In place of calculations or measurements, all entries below give a machine-learned model's estimate of what the named method would yield. Some random noise has been added.

Here the energy of segregation (dopant at the optimal interface site minus dopant in the semiconductor) for a single P atom replacing Ge at the junction of LaSi (FeB type) and Ge(110) (remark: an idealized interface) is given by estimated r2SCAN as -1.5 eV.
Estimated r2SCAN puts the interface segregation energy (lowest-energy interface site minus semiconductor bulk site) for one C atom in place of a host Ge atom at the boundary between Ge(111) and a film of Ni2Si (remark: an idealized interface) at about -0.85 eV.
For a system consisting of substitutional Sn at the interface of In on Si(110) (remark: an idealized interface), the estimated r2SCAN segregation energy is -0.65 eV.
Next is a single Al atom replacing Si at the interface of Si(001) with an overlayer of HfGe2 (remark: an idealized interface), where estimated r2SCAN puts the segregation energy at -1.2 eV.
Entry for one W atom in an interstitial position at the interface that Ge(001) forms with amorphous TiO2 (remark: an idealized interface; a learned potential made the glass): estimated r2SCAN segregation energy per atom (most stable interface position minus a position inside the semiconductor) = about -2.8 eV.
What does estimated r2SCAN give for the bulk-to-interface segregation energy of Pd on Si(110) with a substitutional Mg atom at the interface (remark: an idealized interface)? about -3.24 eV.
In the estimated r2SCAN description of interstitial H at the junction of Nb3Ge and Si(001) (remark: an idealized interface), the segregation energy (minimum dopant energy over interface sites minus its energy within the semiconductor) is about -1.9 eV.
With exchange and correlation described by estimated r2SCAN, the segregation energy (best interface site versus semiconductor bulk, negative values favour pile-up) for Be substituting for Si at the boundary between Si(001) and a film of Ca (remark: an idealized interface) is -1.9 eV.
The estimated r2SCAN functional places the energy of segregation (dopant at the optimal interface site minus dopant in the semiconductor) for substitutional As on the Si site at the interface between amorphous Y2Zr2O7 and Si3Ge(001) (remark: an idealized interface; a learned potential made the glass) at -0.4 eV.
The estimated r2SCAN data give the dopant segregation energy (positive if the dopant prefers the semiconductor interior to every interface site) for the Hf/Si(110) heterointerface hosting the Hf interstitial (remark: an idealized interface) as -2.9 eV.
